Machine-learning estimates for real and hypothetical materials.

ML-r²SCAN predicts that BiVCa2O6 (I4/m) has a hole mass of 1.2 m_e.